| Compound | Method | Remark | Static relative permittivity |
|---|---|---|---|
| amorphous Co67Al33 oxynitride with 5% N | ML-DFT-r2SCAN | a learned potential made the glass | 11.6 |
| glassy Si₂₁.₆La₁₂.₂Ti₆.₉O₂₆.₆N₃₂.₆ | ML-DFT-r2SCAN | a learned potential made the glass | 17.2 |
| amorphous B74Al15Zn11 oxide | ML-DFT-r2SCAN | a learned potential made the glass | 4.85 |
| glassy Nb₃₀.₅Al₃O₃₇.₉N₂₈.₆ | ML-DFT-r2SCAN | a learned potential made the glass | 29.3 |
| amorphous Ti74C12H9O5 at 2.481 g/cm³ | ML-DFT-r2SCAN | a learned potential made the glass | 16.3 |
| glassy Al₂₄.₈B₈.₃Si₄.₇Sr₁.₆O₆₀.₆ | ML-DFT-r2SCAN | a learned potential made the glass | 6.95 |
| amorphous Al64Hf13P13In10 oxide | ML-DFT-r2SCAN | a learned potential made the glass | 9.5 |
| glassy Si₃₁.₆B₅.₃Zr₂Al₁.₆O₂₃.₂N₃₆.₃ | ML-DFT-r2SCAN | a learned potential made the glass | 7.24 |
| glassy In₁₇.₆Ga₁₀.₃Zn₉Ba₆O₅₇ | ML-DFT-r2SCAN | a learned potential made the glass | 14.0 |
| glassy germanium-tellurium-selenium (16 at.% Ge, 26 at.% Te and 58 at.% Se) | ML-DFT-r2SCAN | a learned potential made the glass | 13.4 |
| glassy Nb₂₃Al₄.₂Zr₃O₆₉.₈ | ML-DFT-r2SCAN | a learned potential made the glass | 20.3 |
| glassy Si₂₅.₆Te₁₀.₈Zr₃.₆O₂₀.₄N₃₉.₆ | ML-DFT-r2SCAN | a learned potential made the glass | 11.7 |